Machine-learning estimates, not calculations

Ag(111) (Fm-3m) grown on ZnS(10-10) (P6<sub>3</sub>mc) [4H polytype]
functional: ML-r2SCAN+rVV10
remark: this method failed a lab check: work of separation
ideal work of separation (W<sub>sep</sub>): 0.92 J/m²

PrMg(110) (Pm-3m) grown on Ta<sub>2</sub>B(001) (I4/mcm)
functional: ML-r2SCAN+rVV10
ideal work of separation (W<sub>sep</sub>): 2.89 J/m²

FeRh(110) (Pm-3m) grown on Au(111) (Fm-3m)
functional: ML-r2SCAN+rVV10
ideal work of separation (W<sub>sep</sub>): 3.01 J/m²

Fm-3m Cu(111) on P4/nmm ZrSiS(001)
functional: ML-r2SCAN+rVV10
ideal work of separation (W<sub>sep</sub>): 1.27 J/m²

Ti<sub>2</sub>AlN(0001) (P6<sub>3</sub>/mmc) grown on CuInS<sub>2</sub>(110) (I-42d)
functional: ML-r2SCAN+rVV10
remark: this method failed a lab check: work of separation
ideal work of separation (W<sub>sep</sub>): 3.18 J/m²

Fd-3m ZrMo2(110) on Fm-3m ZrB12(110)
functional: ML-r2SCAN+rVV10
ideal work of separation (W<sub>sep</sub>): 6.21 J/m²

Ag<sub>2</sub>ZnSnS<sub>4</sub>(110) (I-42m) grown on SiSe<sub>2</sub>(110) (Ibam)
functional: ML-r2SCAN+rVV10
ideal work of separation (W<sub>sep</sub>): 0.26 J/m²

Ti<sub>5</sub>Si<sub>3</sub>(0001) (P6<sub>3</sub>/mcm) grown on K<sub>3</sub>OI(100) (Pm-3m)
functional: ML-r2SCAN+rVV10
remark: this method failed a lab check: work of separation
ideal work of separation (W<sub>sep</sub>): 1.87 J/m²

Pm-3m TbMg(110) on Pnma IrGe(001)
functional: ML-r2SCAN+rVV10
ideal work of separation (W<sub>sep</sub>): 3.03 J/m²

CaTiO<sub>3</sub>(100) (Pnma) grown on La<sub>2</sub>Hf<sub>2</sub>O<sub>7</sub>(110) (Fd-3m)
functional: ML-r2SCAN+rVV10
ideal work of separation (W<sub>sep</sub>): 1.03 J/m²

NbPd<sub>3</sub>(101) (I4/mmm) grown on Ru<sub>2</sub>Si(100) (Pnma)
functional: ML-r2SCAN+rVV10
ideal work of separation (W<sub>sep</sub>): 5.98 J/m²

Fm-3m Co2MnGe(100) on P6/mmm YSi2(10-10)
functional: ML-r2SCAN+rVV10
ideal work of separation (W<sub>sep</sub>): 4.78 J/m²

Fm-3m Ir2P(100) on Fdd2 PtF4(010)
functional: ML-r2SCAN+rVV10
remark: this method failed a lab check: work of separation
ideal work of separation (W<sub>sep</sub>): 2.21 J/m²

Co<sub>2</sub>MnSi(110) (Fm-3m) grown on LiO(11-20) (P6<sub>3</sub>/mmc)
functional: ML-r2SCAN+rVV10
remark: this method failed a lab check: work of separation
ideal work of separation (W<sub>sep</sub>): 2.68 J/m²

NdCd(110) (Pm-3m) grown on Sm<sub>2</sub>O<sub>2</sub>Se(01-11) (P-3m1)
functional: ML-r2SCAN+rVV10
remark: this method failed a lab check: work of separation
ideal work of separation (W<sub>sep</sub>): 1.68 J/m²

Bi<sub>2</sub>Al<sub>4</sub>O<sub>9</sub>(010) (Pbam) grown on ZrGeTe<sub>4</sub>(010) (Cmc2<sub>1</sub>)
functional: ML-r2SCAN+rVV10
ideal work of separation (W<sub>sep</sub>): 0.2 J/m²

ThRh<sub>3</sub>(100) (Pm-3m) grown on MoC(10-10) (P-6m2)
functional: ML-r2SCAN+rVV10
ideal work of separation (W<sub>sep</sub>): 5.87 J/m²

CoPt(001) (P4/mmm) grown on Na<sub>3</sub>OCl(110) (Pm-3m)
functional: ML-r2SCAN+rVV10
remark: this method failed a lab check: work of separation
ideal work of separation (W<sub>sep</sub>): 0.67 J/m²

TiAl<sub>3</sub>(112) (I4/mmm) grown on Ru<sub>4</sub>Si<sub>3</sub>(001) (Pnma)
functional: ML-r2SCAN+rVV10
ideal work of separation (W<sub>sep</sub>): 3.89 J/m²

TaN(100) (Fm-3m) grown on MgPd(110) (Pm-3m)
functional: ML-r2SCAN+rVV10
ideal work of separation (W<sub>sep</sub>): 2.05 J/m²

Im-3m W(100) on C2/m Ga4GeO8(001)
functional: ML-r2SCAN+rVV10
remark: this method failed a lab check: work of separation
ideal work of separation (W<sub>sep</sub>): 3.41 J/m²

Ti<sub>2</sub>N(111) (P4<sub>2</sub>/mnm) grown on Rb<sub>2</sub>O(110) (Fm-3m)
functional: ML-r2SCAN+rVV10
remark: this method failed a lab check: work of separation
ideal work of separation (W<sub>sep</sub>): 1.35 J/m²

Im-3m Fe(110) on P63/mmc WSe2(0001)
functional: ML-r2SCAN+rVV10
remark: this method failed a lab check: work of separation
ideal work of separation (W<sub>sep</sub>): 1.05 J/m²

V-terminated V<sub>3</sub>Si(001)–Bi(0001) interface
functional: ML-r2SCAN+rVV10
remark: this method has passed no lab check, and failed one on pairs that react
separation work: 1.78 J/m²

Bi<sub>3</sub>Se<sub>4</sub>(0001) (R-3m) grown on Bi<sub>2</sub>O<sub>2</sub>S(110) (Pnnm)
functional: ML-r2SCAN+rVV10
remark: this method failed a lab check: work of separation
ideal work of separation (W<sub>sep</sub>): 0.24 J/m²

Bi<sub>2</sub>Ru<sub>2</sub>O<sub>7</sub>(111) (Fd-3m) grown on Ge<sub>4</sub>As<sub>2</sub>Te<sub>7</sub>(0001) (R-3m)
functional: ML-r2SCAN+rVV10
remark: this method failed a lab check: work of separation
ideal work of separation (W<sub>sep</sub>): 0.57 J/m²

Nb<sub>5</sub>Se<sub>4</sub>(110) (I4/m) grown on Pt<sub>2</sub>Si(101) (I4/mmm)
functional: ML-r2SCAN+rVV10
ideal work of separation (W<sub>sep</sub>): 1.55 J/m²

Cu<sub>2</sub>CdGeTe<sub>4</sub>(001) (I-42m) grown on CdS(100) (F-43m)
functional: ML-r2SCAN+rVV10
ideal work of separation (W<sub>sep</sub>): 1.2 J/m²

Hf<sub>3</sub>Ge(100) (P4<sub>2</sub>/n) grown on HfSiS(001) (P4/nmm)
functional: ML-r2SCAN+rVV10
ideal work of separation (W<sub>sep</sub>): 1.81 J/m²

ZrRu(111) (Pm-3m) grown on CaTiO<sub>3</sub>(010) (Pnma)
functional: ML-r2SCAN+rVV10
remark: this method failed a lab check: work of separation
ideal work of separation (W<sub>sep</sub>): 2.44 J/m²

MoC(10−11)–Ir(111) interface
functional: ML-r2SCAN+rVV10
remark: this method has passed no lab check, and failed one on pairs that react
separation work: 4.48 J/m²

IrSi(011) (Pnma) grown on CrB<sub>4</sub>(001) (Pnnm)
functional: ML-r2SCAN+rVV10
ideal work of separation (W<sub>sep</sub>): 3.3 J/m²